# A fitted model's guesses for known or invented materials

TiCr2CoO6 in R3
functional: ML-r2SCAN+U
bulk modulus: 219 GPa

AgSn2Bi3 in P-3m1
functional: ML-r2SCAN+rVV10
bulk modulus: 59 GPa

TiPtO4 in I41md
functional: ML-r2SCAN
bulk modulus: 247 GPa

Al3Ti12MgP2 in I422
functional: ML-r2SCAN
bulk modulus: 122 GPa